Q: What does ML-r²SCAN+rVV10 give for Ga(010) on TaN-ended Ta2N(10−11) (ε-Fe2N structure)?
A: The interfacial separation is 1.6 angstrom.

Task: estimate the ML-r²SCAN+rVV10 result for the interface between Ca (001) and Nb₂C (01−11).
Answer: interfacial separation 2.5 angstrom

Q: What does ML-r²SCAN+rVV10 give for the interface between Ag (001) and NiSi (111)?
A: The interfacial separation is 1.8 angstrom.

Task: estimate the ML-r²SCAN+rVV10 result for the interface between Sb (0001) and KBr (001).
Answer: interfacial separation 3.6 angstrom

Task: estimate the ML-r²SCAN+rVV10 result for the interface between Ru (0001) and LiYF₄ (112).
Answer: interfacial separation 2.2 angstrom

Task: estimate the ML-r²SCAN+rVV10 result for the interface between Pt₃Sn (111) and Sr-terminated SrVO₃ (001).
Answer: interfacial separation 3.0 angstrom

Q: What does ML-r²SCAN+rVV10 give for RuAl(110) on Li2SiO3(100) (lithium metasilicate structure)?
A: The interfacial separation is 2.3 angstrom.

Q: What does ML-r²SCAN+rVV10 give for the interface between Co (0001) and corundum-type Ga₂O₃ (0001)?
A: The interfacial separation is 2.1 angstrom.

Task: estimate the ML-r²SCAN+rVV10 result for the interface between Zr (0001) and Ca-terminated CaSnO₃ (010).
Answer: interfacial separation 2.2 angstrom

Task: estimate the ML-r²SCAN+rVV10 result for Al(001) on BiOCl(001) (matlockite structure).
Answer: interfacial separation 3.2 angstrom

Q: What does ML-r²SCAN+rVV10 give for the interface between Pd (001) and Sr-terminated SrHfO₃ (010)?
A: The interfacial separation is 2.3 angstrom.

Q: What does ML-r²SCAN+rVV10 give for the interface between Sr (001) and NaCl (001)?
A: The interfacial separation is 3.2 angstrom.

Task: estimate the ML-r²SCAN+rVV10 result for the interface between Zn (0001) and CaF₂ (111).
Answer: interfacial separation 2.7 angstrom

Q: What does ML-r²SCAN+rVV10 give for Ag(001) on ReB2(10−10) (rhenium diboride structure)?
A: The interfacial separation is 2.1 angstrom.

Task: estimate the ML-r²SCAN+rVV10 result for Y(0001) on MoSi2(101) (molybdenum disilicide structure).
Answer: interfacial separation 1.9 angstrom

Task: estimate the ML-r²SCAN+rVV10 result for the interface between Y (0001) and W₂C (111).
Answer: interfacial separation 1.6 angstrom

Q: What does ML-r²SCAN+rVV10 give for Re(0001) on PtCoO2(11−20) (delafossite structure)?
A: The interfacial separation is 1.9 angstrom.

Q: What does ML-r²SCAN+rVV10 give for the interface between Ni (001) and TaSi₂ (0001)?
A: The interfacial separation is 1.8 angstrom.

Q: What does ML-r²SCAN+rVV10 give for Cr(110) on V-ended VB2(0001) (aluminium diboride structure)?
A: The interfacial separation is 2.2 angstrom.

Q: What does ML-r²SCAN+rVV10 give for the interface between Ir (001) and YB₆ (111)?
A: The interfacial separation is 1.5 angstrom.

Q: What does ML-r²SCAN+rVV10 give for the interface between Au (001) and B-terminated ScB₂ (0001)?
A: The interfacial separation is 2.0 angstrom.

Q: What does ML-r²SCAN+rVV10 give for Au(111) on HfSi2(101) (C49 structure)?
A: The interfacial separation is 1.8 angstrom.

Q: What does ML-r²SCAN+rVV10 give for Pt3Sn(111) on Ta-ended Ta2N(10−11) (ε-Fe2N structure)?
A: The interfacial separation is 1.6 angstrom.

Q: What does ML-r²SCAN+rVV10 give for the interface between Ru (0001) and β-gallia-type Ga₂O₃ (010)?
A: The interfacial separation is 1.8 angstrom.